These calculated values have been blurred a little, so none is exact

| Crystal | Symmetry | System | Functional | Remark | Result |
|---|---|---|---|---|---|
| Si3N4 | P63/m | Zn migration by the interstitial mechanism, β-phase, charge 0 | approximate r2SCAN | - | activation energy for migration (along [0 0 1]) 0.01 eV |
| BeO | P63mc | B migration by the interstitial mechanism, wurtzite, charge -1 | approximate r2SCAN | - | migration energy (within the (0 0 1) plane) 0.47 eV |
| BN | F-43m | interstitial zirconium diffusion, zinc-blende, charge +4 | approximate r2SCAN | In r2SCAN a form with the displaced host atom further from the guest, or the host further rearranged, lies up to 0.6 eV below the lowest compact form | migration barrier (in all three dimensions) 3.77 eV |
| fluorite CaF2 | - | Cl interstitial in charge state +1 | approximate r2SCAN | - | diffusion barrier (in all three dimensions) 0.7 eV |
| garnet Y3Al5O12 | - | interstitial Ag with charge +1 | approximate HSE06 | - | diffusion barrier (in all three dimensions) 0.25 eV |
| AlN | - | interstitial Sn atoms, q = +4, wurtzite | approximate r2SCAN | r2SCAN's barrier changed by -0.40 eV from the smaller supercell to the larger, so it may not be converged in the cell's size; In r2SCAN a form with the displaced host atom further from the guest, or the host further rearranged, lies up to 0.5 eV below the lowest compact form | migration energy (within the (0 0 1) plane) 2.39 eV |
| ZrSiO4 | - | Fe atom at an interstitial site in charge state +3, zircon-type, unpaired electrons: 5 | approximate r2SCAN | - | migration barrier (along [0 0 1]) 0.14 eV |
| C | Fd-3m | Ar atom at an interstitial site, q = 0, diamond-cubic | approximate HSE06 | At the highest saddle the closed shell isn't the lowest electronic state | migration barrier (in all three dimensions) 3.33 eV |